Compound, Theory, Remark, Conduction band offset (second layer relative to the first layer) [eV]
"junction between AgNbO3 and PbTiO3, coherently strained to (001)-oriented BaTiO3", an ML model of a dielectric-dependent hybrid+SOC, this method failed a lab check, 0.45